A machine-learned model estimated all of the following values to approximate the stated functional; they are not calculations or measurements. Some random noise has been added.

Note on an Ag interstitial complexed with a substitutional Y impurity at the Si site (Ag<sub>i</sub>–Y<sub>Si</sub>) in β-Si<sub>3</sub>N<sub>4</sub>: binding energy (positive if they attract) (between neutral defects) with ML-estimated HSE06 is 4.4 eV.
Based on ML-estimated r²SCAN+rVV10, the work of separation after relaxation for YB<sub>2</sub>(10-11) (aluminium diboride structure) coated with Be(0001), with 2.5 N atoms per square nanometre at the boundary (remark: this method has passed no lab check, and failed one on pairs that react) is estimated at 2.35 J/m2.
Our ML-estimated HSE06 estimate of the E_bind (neutral defects, energy cost of separating the pair) for interstitial F next to interstitial Ru in zinc-blende ZnS (F-43m) is 3.0 eV.
In this work, the work of adhesion (energy per area to part the interface into relaxed surfaces, leaving the impurity where the energy is lower) for Ag(001) on Sr-ended SrHfO<sub>3</sub>(010) (orthorhombic perovskite structure) with 12.0 atoms/nm² of C where the two meet (remark: not checked against measurements) at the ML-estimated r²SCAN level is about 0.6 J/m2.
The short answer is that the ML-estimated r²SCAN relaxed adhesion energy (work per area to split the interface, minimized over which surface keeps the impurity) for WO<sub>3</sub>(010) (monoclinic tungsten trioxide structure) covered first with 8.1 atoms/nm² of F and then with Ni(111) (remark: not checked against measurements) is 0.6 J/m2.
In this work, the binding energy for neutral pair from neutral constituents (> 0 is attractive) for a Cr–Ca defect pair (Cr_i–Ca_Si) in diamond cubic elemental silicon at the ML-estimated HSE06 level is 2.1 eV.
In ML-estimated HSE06, the Eb (neutral pair from neutral constituents, energy released on pairing) associated with a complex of a Li-for-Si substitution and an In-for-Ge substitution in zincblende Si0.5Ge0.5 (an ordered alloy) is 1.2 eV.
As for the Sb(0001)/NiSi(111) (MnP structure) interface with 1.71 ML of S (remark: not checked against measurements), the relaxed film-substrate work of separation with ML-estimated r²SCAN comes out at 0.2 J/m2.
With ML-estimated HSE06, the interstitial-to-cluster binding energy for a vacancy with two Be on neighbouring lattice sites in diamond cubic Si (Fd-3m) with interstitial N attached (remark: all defects neutral) is 4.61 eV.
The ML-estimated HSE06 functional places the association energy (positive if bound) for neutral pair from neutral constituents for boron replacing germanium adjacent to a vanadium interstitial in zincblende SiGe (ordered arrangement of the alloy atoms) at 1.08 eV.
Modelling the zinc-silicon pair (Zn_Sc–Si_O) in cubic Sc2O3 (Ia-3) with ML-estimated HSE06, one finds that the binding energy (positive if they attract) (between neutral defects) is 2.0 eV.
For a system consisting of the P-on-Si substitution at the Si(001) face beneath a layer of Re (remark: an idealized interface), the ML-estimated r²SCAN solute segregation energy (energy with the dopant at its preferred interface site less that with it in the semiconductor) is -0.7 eV.
